{"compound": "NiAl(110) on top of LaGaO₃(120)", "method": "ML-r²SCAN+rVV10 with HSE06 band edges", "Schottky barrier Φn [eV]": 2.13}
{"compound": "CaNdRuO4", "space_group": "I4mm", "system": "(001) surface", "method": "ML-r2SCAN meta-GGA", "surface energy per unit area [J/m²]": 1.10}
{"compound": "SrSbS3", "space_group": "Pm", "method": "ML-HSE06 hybrid DFT", "estimated bandgap energy [eV]": 0.68}
{"compound": "Pb₃Ru₆Te₁₈Th₂Y₉", "space_group": "C2, monoclinic", "system": "(201) slab", "method": "ML-r2SCAN meta-GGA", "surface energy per unit area [J/m²]": 0.66}
{"compound": "KNbO₃/PbSnO₃ interface on a (001) K₀.₅Na₀.₅Ta₀.₇₅Nb₀.₂₅O₃ substrate", "method": "an ML model of a dielectric-dependent hybrid with spin–orbit coupling", "remark": "this method failed a lab check", "Ev(KNbO₃) - Ev(PbSnO₃) [eV]": -0.48}
{"compound": "Ge₇La₄Pd₁₆Si₂", "space_group": "P6̄2m, hexagonal", "method": "ML-r2SCAN meta-GGA", "modulus of rigidity [GPa]": 43.6}
{"compound": "Ge₄Ni₅Si", "space_group": "P2₁/c, monoclinic", "system": "(010) slab", "method": "ML-RPBE", "adsorption energy of CO calculated with the RPBE functional [eV]": -0.90}
{"compound": "Ta2Ni on BP(110)", "method": "ML-r²SCAN with HSE06 band edges", "remark": "this method failed a lab check", "Schottky barrier Φn [eV]": 1.24}
{"compound": "SrTeMg2", "space_group": "P4/mmm", "method": "ML-r2SCAN meta-GGA", "estimated bandgap energy [eV]": 0.00}
{"compound": "S₅Sr₂ZnZr", "space_group": "Cmc2₁, orthorhombic", "system": "(100) slab, from the bulk band edges", "method": "ML-r²SCAN+rVV10", "valence band maximum below the vacuum level [eV]": 5.27}
{"compound": "C₁₇H₁₁ClO₂", "space_group": "P2₁, monoclinic", "method": "ML-r²SCAN+rVV10", "static dielectric constant": 4.04}
{"compound": "AgGaTe₃Zn", "space_group": "Cm, monoclinic", "system": "lithium incorporated on the zinc sublattice", "method": "ML-HSE06 hybrid DFT", "remark": "further charges may be stable", "acceptor ionization energy (−/0) [eV]": 0.04}
{"compound": "F₂Ni", "space_group": "Fm3̄m, cubic", "system": "fluorine vacancy", "method": "ML-DD-RSH-CAM", "remark": "further charges may be stable", "acceptor ionization energy (−/0) [eV]": 7.51}
{"compound": "amorphous As20Te44Se36", "method": "ML-r²SCAN+rVV10", "remark": "a learned potential made the glass", "material density [g cm⁻³]": 5.08}
{"compound": "1L-Bi₂Te₃/WSi₂(110) interface", "method": "ML-r²SCAN+rVV10 with HSE06 band edges", "remark": "this method failed a lab check", "Schottky barrier Φn [eV]": -0.69}
{"compound": "Er₅Si₃ contact to GaN(0001)", "method": "ML-r2SCAN meta-GGA", "specific interfacial energy [J/m²]": 0.02}
{"compound": "Fe6Zn2Al", "space_group": "C2/m", "system": "Fe migration by the interstitial mechanism, path: the easiest", "method": "ML-r²SCAN on a learned potential's paths", "diffusion energy barrier [eV]": 0.34}
{"compound": "SrPdOS2", "space_group": "P212121", "method": "ML-r2SCAN meta-GGA", "effective mass (holes) [m0]": 1.84}
{"compound": "MgTi₂O₅(110) grown on AuSn(101̄1)", "method": "ML-r²SCAN+rVV10", "remark": "this method failed a lab check", "work of separation W_sep [J/m²]": 0.75}
{"compound": "NSbTi₃", "space_group": "Pm3̄m, cubic", "system": "neutral nitrogen vacancy, N-rich chemical potentials", "method": "ML-r2SCAN meta-GGA", "energy of formation [eV]": 3.43}
{"compound": "CrFe on amorphous HfO2 with 4.5 O/nm² between them", "method": "ML-r2SCAN meta-GGA", "remark": "a learned potential made the glass", "unrelaxed work of separation [J/m²]": 2.92}
{"compound": "Mo(110) on top of MgWO₄(010)", "method": "ML-r²SCAN+rVV10", "remark": "this method failed a lab check", "work of separation W_sep [J/m²]": 1.24}
{"compound": "Tl2P2S6", "space_group": "Immm", "method": "ML-r²SCANh", "static dielectric constant": 17.7}
{"compound": "NiHgCdTe3", "space_group": "C2/m", "system": "(11-8) surface", "method": "ML-r²SCAN+rVV10", "surface energy per unit area [J/m²]": 0.35}
{"compound": "CaLa2YRh", "space_group": "P4/mmm", "method": "ML-r2SCAN meta-GGA", "ħω_p [eV]": 2.96}
{"compound": "InPRu₂Zr", "space_group": "I4mm, tetragonal", "method": "ML-r2SCAN meta-GGA", "modulus of rigidity [GPa]": 75}
{"compound": "Sb₂Si₂Sn₅", "space_group": "Cmce, orthorhombic", "system": "(100) slab", "method": "ML-r2SCAN meta-GGA", "Ead of H using r²SCAN [eV]": 0.26}
{"compound": "Sc₃Te₄", "space_group": "Cmmm, orthorhombic", "method": "ML-r2SCAN meta-GGA", "incompressibility [GPa]": 49.8}
{"compound": "Ag₃S₄Sb", "space_group": "Pmn2₁, orthorhombic", "system": "titanium incorporated on the antimony sublattice", "method": "an ML model of the study of a defect (r²SCAN, against HSE06's band edges)", "remark": "further charges may be stable", "defect formation energy for a midgap Fermi level, minimized over the allowed atomic chemical potentials [eV]": 0.58}
{"compound": "TaAl3 on SiGe(001)", "method": "ML-r²SCAN with HSE06 band edges", "remark": "this method failed a lab check", "Schottky barrier Φn [eV]": 0.55}
{"compound": "Rb₂S₅(001) grown on Si(100), lattice match 2", "method": "ML-r²SCAN+rVV10", "remark": "this method failed a lab check", "work of separation W_sep [J/m²]": 1.30}
{"compound": "melt-quenched amorphous Te-Hf-Sb-Ga (28 at.% Hf, 27 at.% Sb and 13 at.% Ga, balance Te)", "method": "ML-r2SCAN meta-GGA", "remark": "a learned potential made the glass", "dielectric constant κ (static)": 24.0}